Machine-learning estimates, not calculations

HfS2(0001)/BaO2(001) was studied in ML-predicted r²SCAN+rVV10, where its work of interfacial separation equals 0.4 J m-2.
Within ML-predicted r²SCAN+rVV10, P-6m2 MoC(10-10) on Fm-3m KBr(100) (remark: this method failed a lab check: work of separation) is found to have a work of interfacial separation of 0.4 J m-2.
Within ML-predicted r²SCAN+rVV10, Zr(10-10)/Rh(100) is found to have a work of interfacial separation of 5.9 J m-2.
LuIr2(111)/NbBO4(110) was studied in ML-predicted r²SCAN+rVV10 (remark: this method failed a lab check: work of separation), where its work of interfacial separation equals 2.9 J m-2.